Surrogate-model predictions

ML-estimated HSE06 predicts that Cd on Hf's site next to interstitial N in monoclinic HfO2 has a pair binding energy (Cd_Hf(-2) + N_i(+2) → Cd_Hf–N_i(0)) of 1.83 eV.